amorphous Ge41As34Te25
functional: ML-r2SCAN
remark: a learned potential made the glass
static dielectric constant: 25

ZnAlGeN₃ (#21)
functional: ML-r2SCAN
static dielectric constant ε_0: 9

CuZn2GaTe4 (I-42m), Cr on Ga's site
functional: an ML model of the study of a defect (r2SCAN, against HSE06's band edges)
remark: further charges may be stable
defect formation energy at mid-gap under the most favorable growth conditions: 0.9 eV

NbIr₃/Cd₂SeTe(001)
functional: ML-r2SCAN
γ_int: 1.5 J/m²

BaTiWS₆ (#149), S vacancy defect
functional: ML-r2SCAN with HSE06 band edges
remark: further charges may be stable
(+1/0) donor level above the valence band: 1.2 eV

Ca₂RuH₂ (#139)
functional: ML-r2SCAN
bulk resistivity at room temperature: 19 μΩ·cm

Ti₃₅Nb₁₀C₂₂(303̄1) surface (#191)
functional: ML-r2SCAN
vacuum work function: 3.7 eV

Al₀.₉Sn₀.₁O₁.₁₃N₀.₂₈ on a GaN substrate
functional: ML-r2SCAN with hybrid band edges
remark: a learned potential made the glass; this method failed a lab check
conduction-edge offset (barrier for electrons): 1.0 eV

LaYAu₂Ga₂(011̄1) surface (#164)
functional: ML-r2SCAN
adsorption energy E_ads of O at the r2SCAN level: -2.2 eV

NaGaSe₂ (#140)
functional: ML-r2SCAN+rVV10
hole mass: 0.8 m_e

ordered Rb₀.₅Li₀.₅BrO₃(101̄) surface (#4)
functional: ML-r2SCAN
valence band maximum below the vacuum level: 7.0 eV

Ca2Al4Bi2O13 (P3121)
functional: ML-HSE06
high-frequency dielectric constant: 3.4

Ni₃Ag₂ (#139)
functional: ML-r2SCAN
formation energy from the elements: 0.2 eV atom⁻¹

Hf₂Pd₃Ag(112) surface (#99)
functional: ML-RPBE
E_ad of N using RPBE: -0.6 eV

Cu₂CdSnS₄(001)/MgGeAs₂(101), coincidence cell 3
functional: ML-r2SCAN+rVV10
remark: this method failed a lab check
work of separation: 0.8 J/m²

Al0.9375Ga0.0625As/In0.125Ga0.875As0.875P0.125 on Ge(001)
functional: ML-HSE06 + SOC
remark: this method failed a lab check
E_v(Al₀.₉₃₇₅Ga₀.₀₆₂₅As) - E_v(In₀.₁₂₅Ga₀.₈₇₅As₀.₈₇₅P₀.₁₂₅): -0.5 eV

ordered Mg₁.₅Zn₁.₅Cd₂Be₂S₇ (#173)
functional: ML-r2SCAN+rVV10
hole mass: 1.4 m_e

Rb3OBr (Pm-3m)
functional: ML-r2SCAN, quasi-harmonic to first order
average linear CTE at 300 K (r2SCAN): 30 10⁻⁶/K

TbSc₉B₁₃ (#166)
functional: ML-r2SCAN+rVV10
bulk modulus B_0: 137 GPa

interface of BaTiO₃ with BiSc₀.₇₅Al₀.₂₅O₃, (001) orientation, at the in-plane lattice constant of KNbO₃
functional: an ML model of a dielectric-dependent hybrid + SOC
remark: this method failed a lab check
E_v(BaTiO₃) - E_v(BiAl₀.₂₅Sc₀.₇₅O₃): -0.7 eV

SrHoO₂F (#74)
functional: ML-r2SCAN
bulk modulus B_0: 104 GPa

two-layer Ga₂Te₅
functional: ML-r2SCAN+rVV10
remark: this method failed a lab check
work of separation: 0.28 J/m²

Fe2S3 (P61), S on Fe's site
functional: ML-r2SCAN with HSE06 band edges
remark: further charges may be stable
(+1/0) donor level above the valence band: 0.7 eV

WReCo₂B₂ (#31)
functional: ML-r2SCAN
bulk modulus B_0: 353 GPa